Neural-network predictions for possibly hypothetical materials (not first-principles results)

Mn3Pt7 in C2/m, neutral Mn vacancy, Mn-rich by ML-r2SCAN -> energy of formation 2.58 eV
amorphous germanium-arsenic-selenium (35 at.% Ge, 8 at.% As and 57 at.% Se) by ML-r2SCAN (remark: a learned potential made the glass) -> εs 12.0